Estimates for ideal, clean interfaces

{"compound": "yttrium monosilicide (111) [Cmcm] deposited on strontium zinc oxide (001) [Pnma]", "method": "ML-estimated r2SCAN+rVV10", "remark": "this method failed a lab check: work of separation", "work of separation [J/m²]": 1.64}
{"compound": "zirconium(10-11) [P63/mmc] deposited on beryllium oxide (11-20) [P63mc]", "method": "ML-estimated r2SCAN+rVV10", "remark": "this method failed a lab check: work of separation", "work of separation [J/m²]": 1.19}
{"compound": "Fd-3m CoAl2O4(100) on P21/c NdS2(100)", "method": "ML-estimated r2SCAN+rVV10", "work of separation [J/m²]": 1.77}
{"compound": "yttrium orthoferrite (110) [Pnma] deposited on gallium nitride (10-10) [P63mc]", "method": "ML-estimated r2SCAN+rVV10", "work of separation [J/m²]": 2.17}
{"compound": "YPt2(110) [Fd-3m] deposited on platinum dioxide (010) [Pnnm]", "method": "ML-estimated r2SCAN+rVV10", "remark": "this method failed a lab check: work of separation", "work of separation [J/m²]": 4.81}
{"compound": "LuRh2(110) [Fd-3m] deposited on Lu2WO6(001) [P2/c]", "method": "ML-estimated r2SCAN+rVV10", "remark": "this method failed a lab check: work of separation", "work of separation [J/m²]": 2.57}
{"compound": "BaAg5(10-10) [P6/mmm] deposited on cesium azide (110) [I4/mcm]", "method": "ML-estimated r2SCAN+rVV10", "remark": "this method failed a lab check: work of separation", "work of separation [J/m²]": 0.22}
{"compound": "RuAl2(111) [Fddd] deposited on boron arsenide (110) [F-43m]", "method": "ML-estimated r2SCAN+rVV10", "work of separation [J/m²]": 2.09}
{"compound": "Ta4N5(001) [I4/m] deposited on ruthenium diantimonide (010) [Pnnm]", "method": "ML-estimated r2SCAN+rVV10", "remark": "this method failed a lab check: work of separation", "work of separation [J/m²]": 1.37}
{"compound": "Pd2Ge(11-21) [P-62m] deposited on Nb5Ge3(110) [I4/mcm]", "method": "ML-estimated r2SCAN+rVV10", "work of separation [J/m²]": 3.5}
{"compound": "Ti2GaN(10-10) [P63/mmc] deposited on LuNiSb(110) [F-43m]", "method": "ML-estimated r2SCAN+rVV10", "remark": "this method failed a lab check: work of separation", "work of separation [J/m²]": 1.58}
{"compound": "ThNi2(10-10) [P6/mmm] deposited on Ba2Nb5O9(001) [P4/mmm]", "method": "ML-estimated r2SCAN+rVV10", "work of separation [J/m²]": 1.82}